Rough figures, taken from calculations and perturbed at random

Formula; Case; Functional; Binding energy (positive if they attract) (Ca_Ga(-1) + Mn_Ga(0) → Ca_Ga–Mn_Ga(-1)) [eV]
wurtzite GaN; complex of Ca replacing a Ga atom and Mn substituting for Ga; approximate HSE06; 0.2